Surrogate-model predictions for real and hypothetical materials.

formula	symmetry	theory	spin-orbit-induced spin splitting in the valence band [meV]
Ba1 Cl1 F6 P1	R3m	ML-r2SCAN + SOC	0.0